ML-HSE06 predicts that silicon incorporated on the gallium sublattice in Bi₃Ga₅O₁₂ (space group Ia3̄d, cubic) (remark: further charges may be stable) has a (+1/0) charge transition level above the VBM of 3.99 eV. ML-r2SCAN+rVV10 with HSE06 band edges gives the Fm3̄m KBr (100)/P3̄m1 CaMg₂N₂ (0001) heterojunction, lattice match 2 a valence band offset (KBr relative to CaMg₂N₂) of -3.46 eV. ML-r2SCAN with HSE06's shift gives amorphous Ti38Ta32Al30 oxide (remark: a learned potential made the glass; this method failed a lab check) an estimated band gap energy by the Tauc method of 4.30 eV. ML-r2SCAN+rVV10 gives Ge₃As₂O₉ (space group P6₃/m, hexagonal) (remark: without LO-TO splitting) a maximum zone-center phonon frequency (no LO-TO splitting) of 975 cm⁻¹.